Surrogate-model predictions

1. CuAl(001) [C2/m]/Cr(110) [Im-3m] junction: ML-r2SCAN+rVV10 work of separation 3.33 J/m²
2. MoB(110) (α-MoB type)/W(110) interface: ML-r2SCAN+rVV10 (remark: this method has passed no lab check, and failed one on pairs that react) work of separation 4.73 J/m²
3. BeO(11−20) (wurtzite type)/Ti(0001) interface: ML-r2SCAN+rVV10 (remark: this method failed a lab check: a work of adhesion's change between two substrates) work of separation 1.91 J/m²
4. CaZrO<sub>3</sub>(010) [Pnma]/BiOI(001) [P4/nmm] junction: ML-r2SCAN+rVV10 work of separation 0.49 J/m²
5. ScPd<sub>3</sub>(111) [Pm-3m]/Au(111) [Fm-3m] junction: ML-r2SCAN+rVV10 work of separation 3.2 J/m²
6. P4/mmm NbIr(100) on C2/m Ni3Sn4(001): ML-r2SCAN+rVV10 work of separation 3.82 J/m²
7. YNi<sub>2</sub>(111) [Fd-3m]/Ca(111) [Fm-3m] junction: ML-r2SCAN+rVV10 work of separation 1.83 J/m²
8. BiAlO<sub>3</sub>(11-20) [R3c]/SrTa<sub>2</sub>O<sub>6</sub>(100) [Pnma] junction: ML-r2SCAN+rVV10 work of separation 2.51 J/m²
9. V<sub>3</sub>Si(110) [Pm-3n]/ScS(100) [Fm-3m] junction: ML-r2SCAN+rVV10 work of separation 2.2 J/m²
10. Ir(110) [Fm-3m]/Ag(100) [Fm-3m] junction: ML-r2SCAN+rVV10 work of separation 3.15 J/m²
11. Ge(111) [Fd3̄m] on Cs₂PtCl₆(111) [Fm3̄m]: ML-r2SCAN+rVV10 work of separation 0.46 J/m²
12. TaSi<sub>2</sub>(0001) (C40 type)/CuPd(110) interface: ML-r2SCAN+rVV10 (remark: this method has passed no lab check, and failed one on pairs that react) work of separation 4.04 J/m²